monoclinic MgAs2O6 in C2/m, at 300 K by ML-r²SCAN -> κL (isotopically pure) 19.1 W/m-K
Cu2WS4(001) on Cu2ZnSnS4(001), fit 3 by ML-r2SCAN+rVV10 with HSE06 band edges -> valence band step from the substrate to the film -1.20 eV
monoclinic Na3Hf8CoCu2Pt5 in P2/m by ML-r²SCAN -> predicted bandgap 0.00 eV
monoclinic Ba3Bi2Se6(100) surface in C2/m, from the bulk band edges by ML-HSE -> valence band maximum below the vacuum level 4.98 eV